# Neural-network predictions for real and hypothetical materials

[ML-r2SCAN meta-GGA] rhodium oxide Rh₇O₁₃ [P1̄, #2]: shear modulus = 100 GPa
[ML-r2SCAN meta-GGA] TiV₂Tc₂ intermetallic [I4/mmm, #139]: shear modulus = 111 GPa
[ML-r2SCAN+rVV10] DyH₆N₃O₇Sr₉ [P1̄, #2]: shear modulus = 35.1 GPa
[ML-r2SCAN meta-GGA] MoAl4C3 [P-3m1]: shear modulus = 97 GPa
[ML-r2SCAN meta-GGA] Ni3PtZr4 [R3]: shear modulus = 39.0 GPa
[ML-r2SCAN+rVV10] Sr5TeS4 [C2/m]: shear modulus = 32.3 GPa
[ML-r2SCAN meta-GGA] CdHg₃S₈Si₂ [P4̄3m, #215]: shear modulus = 17.8 GPa
[ML-r2SCAN+rVV10] Yb2PdPtIn [Imm2]: shear modulus = 31.5 GPa